A machine-learned model estimated all of the following values to approximate the stated functional; they are not calculations or measurements. Some random noise has been added.

Note that the ML-r2SCAN+rVV10 relaxed film-substrate work of separation for the Pt(111)/B-type pentoxide-type Nb2O5(111) junction incorporating 13.9 F atoms per square nanometre (remark: this method failed a lab check: a work of adhesion's change between two substrates) is 0.8 J/m2.
ML-HSE06 | a complex of one vacancy and four Te on adjoining lattice sites in Ge (Fd-3m) after capturing interstitial Ti | trapping energy (energy released when the neutral cluster binds one more neutral interstitial) | 1.39 eV
For the Sn(100)/Ta-ended ε-Fe2N-type Ta2N(0001) junction incorporating 0.25 ML of Cl (remark: not checked against measurements), we find the ML-r2SCAN impurity-modified work of separation to be 1.9 J/m².
Question: For Sn occupying one Si site at an interface site in the ReSi/SiGe(001) stack (remark: an idealized interface), what is the bulk-to-interface segregation energy in ML-r2SCAN? Answer: -0.32 eV.
In this work, the defect-pair binding energy for the nearest-neighbour configuration of substitutional Cu and one Ti atom in an interstitial position in Si (remark: all defects neutral) at the ML-HSE06 level is 2.31 eV.
Going by ML-HSE06, the capture energy (drop in energy on adding one neutral interstitial to the neutral cluster) for an interstitial Hf atom added to a vacant site bordered by four Zn in substitutional positions in germanium should be about 2.4 eV.
Based on ML-HSE06, the binding energy (energy released when two neutral defects form a neutral pair) for a pair of adjacent defects in zinc-blende BAs comprising an extra Ru atom between lattice sites and the O_i defect is estimated at about 0.9 eV.
ML-r2SCAN work of separation after relaxation for Re(0001) bonded to ZrO2(-111) (baddeleyite structure) with C at 1/3 monolayer coverage in between (remark: not checked against measurements): 0.90 J/m2.
If ML-r2SCAN is used for substitutional Si at the Hf3Ge2 (U3Si2 type)/Ge(110) interface (remark: an idealized interface), the resulting interface segregation energy is about -0.01 eV.
The overall binding energy for a complex of one vacancy and two S and one Bi on adjoining lattice sites in silicon (remark: all defects neutral), according to ML-HSE06, is about 7.4 eV.
In ML-r2SCAN+rVV10, the work of separation after relaxation associated with Fe(110) deposited over 6.5 atoms of H per square nanometre on La-ended La2SiO5(010) (X1 oxyorthosilicate structure) (remark: this method failed a lab check: a work of adhesion's change between two substrates) is about 1.0 J/m².
For a system consisting of substitutional F on the Ge site directly beside La at a site normally held by Ge in Ge (remark: all defects neutral), the ML-HSE06 pairwise binding energy is about 3.7 eV.
Our ML-r2SCAN estimate of the segregation energy (dopant energy at the best interface site minus that inside the semiconductor) for one Zn atom in an interstitial position at the SiGe(001) face beneath a layer of ErAs (remark: an idealized interface) is -3.51 eV.
The ML-r2SCAN+rVV10 prediction for the work of adhesion (energy per area to part the interface into relaxed surfaces, leaving the impurity where the energy is lower) of an overlayer of Pb(001) on RhSi(110) (FeSi structure) with 1.12 ML of C at the buried interface (remark: this method has passed no lab check, and failed one on pairs that react) is 1.1 J/m².
Using ML-r2SCAN, we find that the bulk-to-interface transfer energy (dopant energy at the best interface site minus that in the semiconductor) for Zr at an interstitial site at the NbH2/Si(110) interface (remark: an idealized interface) is -3.0 eV.
The ML-r2SCAN functional places the minimum segregation energy (interface minus semiconductor interior, at the most favourable site) for one Au atom in an interstitial position at the junction of W2B and Ge(110) (remark: an idealized interface) at about -2.63 eV.
